Machine-learning estimates, not calculations

Compound, Space group, System, Method, Remark, (+2/+1) thermodynamic transition level above the valence band edge [eV]
hafnia (HfO₂), "Pca2₁, no. 29", complex formed by a chromium interstitial defect and zirconium at the hafnium position (Crᵢ–Zr_Hf), surrogate HSE06 hybrid DFT, shallow levels aren't counted, 3.01